full-Heusler Na2TlSb / ML-r²SCAN shifted to the HSE06 gap / long-wavelength refractive index 5.3
Br4 I2 Mo3 O3 (space group P-1) / ML-r²SCAN+rVV10 shifted to the HSE06 gap / long-wavelength refractive index 2.7
As1 O5 Sb1 (space group P212121) / ML-r²SCAN shifted to the HSE06 gap / long-wavelength refractive index 1.7
lithium magnesium germanate (space group Pmn21) / ML-r²SCAN shifted to the HSE06 gap / long-wavelength refractive index 1.7
Cl3 Na1 Ni1 (space group P63/mmc) / ML-r²SCAN+U shifted to the HSE06 gap / long-wavelength refractive index 1.7
Al3 S6 Y1 (space group P21/m) / ML-r²SCAN shifted to the HSE06 gap / long-wavelength refractive index 2.5
Mg2HgCl6 (space group P-31m) / ML-r²SCAN+U+rVV10 shifted to the HSE06 gap / long-wavelength refractive index 1.8
O6 P2 Sn1 Tl2 (space group P-3m1) / ML-r²SCAN+rVV10 shifted to the HSE06 gap / long-wavelength refractive index 2.0
Ac1 Li1 O8 Se2 (space group P-1) / ML-r²SCAN shifted to the HSE06 gap / long-wavelength refractive index 1.7
Al1 Cl6 Cs2 Na1 (space group P-3m1) / ML-r²SCAN+rVV10 shifted to the HSE06 gap / long-wavelength refractive index 1.7
caesium hexachloroplumbate(IV) (space group Fm-3m) / ML-r²SCAN+rVV10 shifted to the HSE06 gap / long-wavelength refractive index 1.8
Eu1 O14 Sb5 (space group P21/c) / ML-r²SCAN shifted to the HSE06 gap / long-wavelength refractive index 1.9
F1 Mg1 Nb1 O3 (space group P-1) / ML-r²SCAN shifted to the HSE06 gap / long-wavelength refractive index 1.8
Cd2 H12 O11 Tl8 (space group P-1) / ML-r²SCAN+rVV10 shifted to the HSE06 gap / long-wavelength refractive index 2.2
C6H7BrINO4 (space group P-1) / ML-r²SCAN+rVV10 shifted to the HSE06 gap / long-wavelength refractive index 1.8
Sr4BiAsI2 (space group P2/m) / ML-r²SCAN shifted to the HSE06 gap with spin–orbit coupling / long-wavelength refractive index 2.5